Surrogate-model predictions

Fm-3m Na2O(110)/Immm LiC(011) interface by ML-estimated r2SCAN+rVV10 → work of separation (WoS) 0.8 J/m²
Cmcm SrSn(010) on Pnma SrCaSi(100) by ML-estimated r2SCAN+rVV10 (remark: this method failed a lab check: work of separation) → work of separation (WoS) 0.94 J/m²
I4/mmm In(101)/Pnma Fe3C(110) interface by ML-estimated r2SCAN+rVV10 → work of separation (WoS) 2.08 J/m²
P42/nmc ZrO2(100)/Fm-3m YN(100) interface by ML-estimated r2SCAN+rVV10 → work of separation (WoS) 2.09 J/m²